- FrCsTb2Ta12Br36 (space group P-1): ML-r²SCAN+rVV10 electron mass (along c) 5 m_e
- SrCdHf2N4 (space group Cmcm): ML-r²SCAN electron mass (along c) 1.4 m_e